Rough figures, taken from calculations and perturbed at random

approximate HSE predicts that a pair made of a substitutional Nb impurity at the Hf site and interstitial F (Nb_Hf–F_i) in m-hafnium oxide (remark: Nb_Hf–F_i can rearrange into a lower defect; the host may rearrange around F_i(0); F_i can rearrange into a lower defect) has a complex binding energy (energy cost of separating the pair) for (Nb_Hf–F_i)^{+1} from Nb_Hf^{+1} + F_i^{0} of 0 eV.